Learned estimates of DFT results for materials that may not exist.

A N substitutional on Te in MgGeTe₂ in #166 (growth conditions giving the lowest defect formation energy) was studied in ML-r2SCAN+rVV10 with HSE06 band edges (remark: further charges may be stable), where its formation energy for EF in the middle of the band gap equals 1.93 eV. The Li interstitial in Ge₂As₂Se₅ in #164 was studied in an ML model of the study of a defect (r2SCAN+rVV10, against HSE06's band edges) (remark: further charges may be stable), where its formation energy of the defect with the Fermi level at mid-gap, under growth conditions that favour it equals 0.74 eV. Within ML-r2SCAN with HSE06 band edges, a Tb substitutional on Ga in digallium triselenide in #9 (growth conditions giving the lowest defect formation energy) (remark: further charges may be stable) is found to have a formation energy for EF in the middle of the band gap of 1.42 eV. The H interstitial in Ruddlesden–Popper Ba₃Zr₂O₇ (growth conditions giving the lowest defect formation energy) was studied in ML-r2SCAN with HSE06 band edges (remark: further charges may be stable), where its formation energy for EF in the middle of the band gap equals 0.64 eV. An Y substitutional on Cu in Cu₂HfTe₂Se in #12 (growth conditions giving the lowest defect formation energy) was studied in ML-r2SCAN with HSE06 band edges (remark: further charges may be stable), where its formation energy for EF in the middle of the band gap equals 2.74 eV. Within ML-r2SCAN+rVV10 with HSE06 band edges, the H interstitial in ZrGeTe₄ in #36 (growth conditions giving the lowest defect formation energy) (remark: further charges may be stable) is found to have a formation energy for EF in the middle of the band gap of 1.55 eV. Within ML-r2SCAN with HSE06 band edges, the Cu interstitial in Sr₁₂PbN₆O₅ in #5 (growth conditions giving the lowest defect formation energy) (remark: further charges may be stable) is found to have a formation energy for EF in the middle of the band gap of 1.49 eV. Within ML-r2SCAN with HSE06 band edges, a P substitutional on S in BePt₄S₅ in #119 (growth conditions giving the lowest defect formation energy) (remark: further charges may be stable) is found to have a formation energy for EF in the middle of the band gap of 0.85 eV. Within ML-r2SCAN with HSE06 band edges, an In substitutional on Si in cubic dimagnesium silicide (growth conditions giving the lowest defect formation energy) (remark: further charges may be stable) is found to have a formation energy for EF in the middle of the band gap of 1.09 eV. The H interstitial in α-hexaboron monoxide (growth conditions giving the lowest defect formation energy) was studied in ML-r2SCAN with HSE06 band edges (remark: further charges may be stable), where its formation energy for EF in the middle of the band gap equals 2.24 eV. A N substitutional on O in Ag₂Mg₂SiO₅ in #5 (growth conditions giving the lowest defect formation energy) was studied in ML-r2SCAN with HSE06 band edges (remark: further charges may be stable), where its formation energy for EF in the middle of the band gap equals 4.36 eV. Cd on Ba's site in Ba2Cd2SeSO2 in I41/amd (in the growth that favours it most) was studied in ML-r2SCAN with HSE06 band edges (remark: further charges may be stable), where its formation energy for EF in the middle of the band gap equals 1.06 eV.